{"compound": "niobium-sodium-selenium-sulfur glass (29 at.% Nb, 10 at.% Na, 51 at.% Se and 10 at.% S)", "method": "ML-r2SCAN+rVV10", "remark": "a learned potential made the glass", "formation energy [eV/atom]": -0.78}
{"compound": "HfIr3 on top of 4H-SiC(0001)", "method": "ML-r2SCAN", "interface energy [J/m²]": 1.32}